However they are worded, all statements below give machine-learned estimates of the named method's results, not calculations or measurements. Some random noise has been added.

The ML-estimated HSE06 binding energy of the added interstitial for interstitial Pt added to a vacancy with three Ga on neighbouring lattice sites in Ge (Fd-3m) (remark: all defects neutral) is 4.3 eV.
The dopant segregation energy (best interface site relative to the semiconductor interior, negative if the interface is preferred) that ML-estimated r2SCAN assigns to Te on a host lattice site at the junction of Nb3Rh and Si(001) (remark: an idealized interface) is about -1.3 eV.
Property: binding energy (drop in energy from two distant neutral defects to one neutral pair); system: Te on the O sublattice adjacent to substitutional Cd on the La site in La2O3 (P-3m1); ML-estimated HSE06 value: 1.7 eV.
Turning to interstitial Al at the interface that Ge(001) forms with LaGa2 (remark: an idealized interface), the ML-estimated r2SCAN segregation energy (final minus initial energy as the dopant leaves the semiconductor interior for the best interface site) amounts to -2.3 eV.
As for a single O atom replacing Si and one H atom in an interstitial position side by side in SiGe (F-43m) (remark: all defects neutral), the defect-defect binding energy with ML-estimated HSE06 comes out at about 2.2 eV.
According to ML-estimated HSE06, the complex binding energy (sum of the two neutral formation energies minus that of the neutral pair) for an interstitial Zr atom immediately neighbouring the Na_i defect in hafnon, HfSiO4 equals 0.09 eV.
In the case of one Cl atom in an interstitial position trapped by a vacant site bordered by one Mg in substitutional positions in Si (Fd-3m), the trapping energy (energy released when the neutral cluster binds one more neutral interstitial) from ML-estimated HSE06 is 3.56 eV.
